* BaZn2P2 [P-3m1]: ML-r²SCAN vibrational free energy (600 K) -160 meV/atom
* RbZnAs [P4/nmm]: ML-r2SCAN+rVV10 vibrational free energy (600 K) -215 meV/atom
* FeMnO4 [P2_1/c]: ML-r2SCAN+U vibrational free energy (600 K) -20 meV/atom
* Ca4SiAs4 [P42/nmc]: ML-r²SCAN vibrational free energy (600 K) -155 meV/atom
* Ni3GaAlGe [P-6m2]: ML-r²SCAN vibrational free energy (600 K) -122 meV/atom
* NaZnAlF6 [P-31c]: ML-r²SCAN vibrational free energy (600 K) -69 meV/atom
* LiPd2S3 [R-3m]: ML-r²SCAN vibrational free energy (600 K) -111 meV/atom
* KInO2 [R-3m]: ML-r2SCAN+U vibrational free energy (600 K) -84 meV/atom
* Ba7CaIr2O12 [R32]: ML-r²SCAN vibrational free energy (600 K) -109 meV/atom
* Pb3Ti2O7 [Fm-3m]: ML-r²SCAN vibrational free energy (600 K) -109 meV/atom
* MnTm2TeO8 [P1]: ML-r2SCAN+U vibrational free energy (600 K) -39 meV/atom
* MoSnSe3 [P2_1/m]: ML-r2SCAN+rVV10 vibrational free energy (600 K) -172 meV/atom
* CoRhAsO6 [P-31c]: ML-r2SCAN+U vibrational free energy (600 K) -18 meV/atom
* C24H24N2O12 [Pm]: ML-r²SCAN vibrational free energy (600 K) 138 meV/atom
* YAuO2 [Pbcn]: ML-r²SCAN vibrational free energy (600 K) -108 meV/atom
* K2HgSnS4 [P-1]: ML-r2SCAN+rVV10 vibrational free energy (600 K) -186 meV/atom